Predictions of a model fitted to DFT for real and hypothetical materials

Ba3Pt3Pd8 (space group Immm) by ML-DFT (r2SCAN) → N(E_F) 0.706 per eV per atom